Estimates for ideal, clean interfaces

tetragonal AgInS₂ (110) on orthorhombic LaLuO₃ (100); surrogate r²SCAN+rVV10; work of separation 1.15 J/m2
WC-type ZrTe (101̄1) on rhombohedral BaSnF₆ (011̄2); surrogate r²SCAN+rVV10 (remark: this method failed a lab check: work of separation); work of separation 2.08 J/m2
orthorhombic Ni₂Si (101) on cubic LuPd (110); surrogate r²SCAN+rVV10; work of separation 3.35 J/m2
fcc Cu (111) on tetragonal FeNi (100); surrogate r²SCAN+rVV10; work of separation 3.67 J/m2
tetragonal Nb₂₁S₈ (100) on γ-Ni (100); surrogate r²SCAN+rVV10; work of separation 3.98 J/m2
Cu3Au-type VIr₃ (110) on cubic Mo₃Ge (100); surrogate r²SCAN+rVV10; work of separation 5.5 J/m2
I4/mmm TiAl3(101) on P63/mmc Hf(0001); surrogate r²SCAN+rVV10; work of separation 3.5 J/m2
Sr (001) deposited on Ti-terminated Ti₂SnC (0001) (211 MAX structure); surrogate r²SCAN+rVV10 (remark: this method has passed no lab check, and failed one on pairs that react); work of separation 1.61 J/m2